Surrogate-model predictions

Crystal, Theory, Remark, Ideal work of separation (W_sep) [J/m^2]
IrSi(011)/Nb(110) interface, ML-r²SCAN+rVV10, "this method has passed no lab check, and failed one on pairs that react", 4.2